1. NiS (11-20) (R3m)/Zr (0001) (P6₃/mmc) interface: ML-r2SCAN+rVV10 (remark: this method failed a lab check) work per unit area to separate the interface into two free surfaces 4.2 J/m2
2. La (111) (Fm-3m)/InGaSb₂ (100) (P-4m2) [zincblende (110)] interface: ML-r2SCAN+rVV10 (remark: this method failed a lab check) work per unit area to separate the interface into two free surfaces 2.0 J/m2
3. Mo₅Si₃ (101) (I4/mcm)/YSi₂ (10-11) (P6/mmm) interface: ML-r2SCAN+rVV10 (remark: this method failed a lab check) work per unit area to separate the interface into two free surfaces 3.2 J/m2
4. TeO₃ (01-12) (R-3c)/Tb (0001) (P6₃/mmc) interface, coincidence cell 2: ML-r2SCAN+rVV10 (remark: this method failed a lab check) work per unit area to separate the interface into two free surfaces 6.6 J/m2
5. Ca₅P₃O₁₂F (10-11) (P6₃/m)/RuP₂ (010) (Pnnm) interface: ML-r2SCAN+rVV10 (remark: this method failed a lab check) work per unit area to separate the interface into two free surfaces 0.6 J/m2
6. P63/mmc C(0001) on P-31m BaSb2O6(11-20): ML-r2SCAN+rVV10 (remark: this method failed a lab check) work per unit area to separate the interface into two free surfaces 0.3 J/m2
7. CoSi (100) (P2₁3)/BaNb₂O₆ (021) (C222₁) interface: ML-r2SCAN+rVV10 (remark: this method failed a lab check) work per unit area to separate the interface into two free surfaces 0.9 J/m2
8. CaAl₄O₇ (100) (C2/c)/Fe₂O₃ (0001) (R-3c) interface: ML-r2SCAN+rVV10 (remark: this method failed a lab check) work per unit area to separate the interface into two free surfaces 1.8 J/m2
9. YScO₃ (001) (Pnma)/C (100) (Fd-3m) interface: ML-r2SCAN+rVV10 (remark: this method failed a lab check) work per unit area to separate the interface into two free surfaces 2.9 J/m2
10. LuNbO₄ (010) (C2/c)/BaS (100) (Fm-3m) interface: ML-r2SCAN+rVV10 (remark: this method failed a lab check) work per unit area to separate the interface into two free surfaces 0.6 J/m2
11. Ag (100) (Fm-3m)/AgGaSe₂ (103) (I-42d) interface: ML-r2SCAN+rVV10 (remark: this method failed a lab check) work per unit area to separate the interface into two free surfaces 1.2 J/m2
12. ZnGa₂O₄ (111) (Fd-3m)/MoO₂ (10-1) (P2₁/c) interface: ML-r2SCAN+rVV10 (remark: this method failed a lab check) work per unit area to separate the interface into two free surfaces 1.5 J/m2
13. P6/mmm YB2(10-11) on Im-3m Fe(111): ML-r2SCAN+rVV10 (remark: this method failed a lab check) work per unit area to separate the interface into two free surfaces 3.5 J/m2
14. TiCoSb (100) (F-43m)/ScAl₃N₄ (010) (Cm) [wurtzite (11-20)] interface: ML-r2SCAN+rVV10 (remark: this method failed a lab check) work per unit area to separate the interface into two free surfaces 1.9 J/m2
15. LiI (110) (Fm-3m)/Mg₃P₂ (110) (Ia-3) interface: ML-r2SCAN+rVV10 (remark: this method failed a lab check) work per unit area to separate the interface into two free surfaces 0.8 J/m2
16. SrO (100) (Fm-3m)/YSb (100) (Fm-3m) interface: ML-r2SCAN+rVV10 (remark: this method failed a lab check) work per unit area to separate the interface into two free surfaces 0.7 J/m2